Formula	Space group	Case	Method	Remark	Result
HgIn4As4Se	R3m	Sn_In	ML-HSE06	further charges may be stable	transition level above valence band (+1/0) 0.28 eV
In3BO3N2	Pnma	-	ML-r2SCAN	-	static permittivity 12.7
Fm-3m Ar(100) on P3221 SiO2(10-10)	-	-	ML-r2SCAN+rVV10	this method failed a lab check	work of separation 0.17 J/m²
BaZr0.5Ti0.5O3/AgTaO3 on La0.5Y0.5ScO3(001)	-	-	an ML model of a dielectric-dependent hybrid+SOC	this method failed a lab check	hole barrier from the first layer into the second -0.62 eV
Sc3Hf2TiN6	C2/m	-	ML-HSE06+D3	-	energy of formation -2.09 eV per atom
ZrGeTe4	Cmc2_1	germanium–zirconium anti-site defect pair, charge: 0	ML-r2SCAN+rVV10	-	energy to exchange two nearby atoms 1.09 eV
La2GeSe4	Fd-3m	-	ML-r2SCAN+rVV10	without LO-TO splitting	top optical phonon 192 cm⁻¹
CuGa3Sb2Se2	P-4m2	at 300 K	ML-r2SCAN	-	isotopically pure lattice thermal conductivity 8.9 W/(m K)